Wherever a method is named below, the value is a machine-learned estimate of what it would give, not a calculation or measurement. Some random noise has been added.

Surrogate HSE06 | the first-neighbour pair formed by the Cr-on-Al substitution and the P_As substitutional defect in AlAs | neutral complex binding energy | about 0.5 eV
The short answer is that the surrogate HSE06 pair stabilization energy (energy saved by combining two neutral defects into a neutral complex) for a complex of an extra vanadium atom between lattice sites and Mn occupying one Al site at nearest-neighbour separation in wurtzite AlN is 2.6 eV.
The surrogate HSE06 number for the complex binding energy (sum of the two neutral formation energies minus that of the neutral pair) of substitutional Li on the Y site next to the Zr_i defect in Y2O3 is 10.1 eV.
We consider the 1NN complex of Zr at a site normally held by B with the H_As substitutional defect in BAs, for which the surrogate HSE06 complex binding energy (sum of the two neutral formation energies minus that of the neutral pair) is about 4.8 eV.
Turning to a defect pair in zircon, ZrSiO4 with In at a site normally held by Si next to the P-on-O substitution, the surrogate HSE06 pair stabilization energy (energy saved by combining two neutral defects into a neutral complex) amounts to 2.3 eV.
The surrogate HSE06 prediction for the binding energy (drop in energy from two distant neutral defects to one neutral pair) of the nearest-neighbour pair of Li at an interstitial site and an interstitial Na atom in β-Si3N4 is 1.28 eV.
With surrogate HSE06, the binding energy (cost of moving the two defects far apart, all species neutral) for a pair of adjacent defects in cuprite Cu2O comprising an extra Pd atom between lattice sites and the N-on-O substitution is 1.77 eV.
Result for Nb on the Ga sublattice and the Cu_i defect on neighbouring sites in InGaAs2, surrogate HSE06 level, pair binding strength (energy by which the neutral pair lies below its separate neutral constituents): 1.0 eV.
Property: binding energy (cost of moving the two defects far apart, all species neutral); system: Sb at a site normally held by O with interstitial Pt as its nearest neighbour in Si2N2O; surrogate HSE06 value: 4.73 eV.
As for the Cr_i defect in the first coordination shell of one C atom in an interstitial position in LaAlO3 (R-3c), the neutral-pair binding energy (positive when the pair is more stable than its separate neutral parts) with surrogate HSE06 comes out at 5.33 eV.
Turning to the 1NN complex of Pd at an interstitial site with Bi at a site normally held by O in SnO (P4/nmm) (remark: all defects neutral), the surrogate HSE06 pairwise binding energy amounts to 1.2 eV.
The association energy (energy released on pairing, with all species neutral) that surrogate HSE06 assigns to the nearest-neighbour configuration of an adsorbed Li atom and Br occupying one S site in monolayer WS2 is 1.3 eV.
For one F atom in an interstitial position captured by the B vacancy in cubic BN (remark: all defects neutral), the binding energy at the surrogate HSE06 level of theory is 7.04 eV.
[surrogate HSE06] The association energy (energy released on pairing, with all species neutral) for a pair of adjacent defects in bulk 2H-WSe2 comprising one Cl atom in an interstitial position and Hf occupying one W site is about 0.67 eV.
Surrogate HSE06 puts the pair binding energy for the nearest-neighbour pair of Te on the O sublattice and interstitial Li in monoclinic ZrO2 (remark: all defects neutral) at about -0.20 eV.
For one H atom in place of a host Mo atom in the first coordination shell of an adsorbed W atom in monolayer MoTe2, surrogate HSE06 gives the neutral binding energy (referenced to the two isolated neutral defects, positive if pairing is favoured) as 3.7 eV.
Turning to the Zn_Ti substitutional defect and Pt at an interstitial site side by side in rutile TiO2, the surrogate HSE06 binding energy (energy released when two neutral defects form a neutral pair) amounts to 4.21 eV.
